Machine-learning estimates (not calculations)

We ran ML-r2SCAN+rVV10 on amorphous Sb68Cu18Nb14 oxynitride with 82% N (remark: a learned potential made the glass) and found that its ΔE$_{form}$ is -0.35 eV atom⁻¹.

When amorphous Si79In10Ni11 oxide is calculated with ML-r2SCAN+rVV10 (remark: a learned potential made the glass), the ΔE$_{form}$ is -2.76 eV atom⁻¹.